Source of all values: a machine-learned model estimating the named method's output, not calculations or measurements. Some random noise has been added.

For a single vanadium interstitial attached to a complex of one vacancy and three As on adjoining lattice sites in germanium (remark: all defects neutral), the ML-HSE06 interstitial-to-cluster binding energy is 2.9 eV.
The value we adopt for the ML-HSE06 complex binding energy (sum of the two neutral formation energies minus that of the neutral pair) of one Na atom in place of a host Si atom and one Br atom in place of a host Si atom in adjacent positions in the silicon lattice is 3.3 eV.
[ML-HSE06] The pair binding energy (neutral charge states, negative if unbound) for an interstitial Cu atom in the first coordination shell of Zr at a site normally held by Ge in SiGe, ordered as zinc blende (the real alloy is random) is 1.01 eV.
The predicted association energy (energy released on pairing, with all species neutral) for Re at a site normally held by Ge in the first coordination shell of a substitutional Mg atom in Ge, using ML-HSE06, is about 1.0 eV.
The entry for substitutional Fe on the Ge site next to S substituting for Si in SiGe (remark: all defects neutral) records the ML-HSE06 pair binding energy as 2.31 eV.
Note on a complex of Li at an interstitial site and the P-on-Ge substitution at nearest-neighbour separation in germanium: binding energy (cost of moving the two defects far apart, all species neutral) with ML-HSE06 is 0.5 eV.
Within ML-HSE06, the interstitial trapping energy (energy before capture minus energy after, neutral charge states throughout) for an extra Au atom between lattice sites attached to a vacancy with four C on neighbouring lattice sites in germanium comes to 3.98 eV.
With the ML-HSE06 functional, the neutral complex binding energy for a single Ag interstitial immediately neighbouring C at a site normally held by Ge in Ge works out to about 0.20 eV.
The ML-HSE06 number for the total binding energy (energy released on assembling the neutral cluster from isolated neutral defects) of the vacancy-dopant cluster In3NV in germanium is about 4.5 eV.
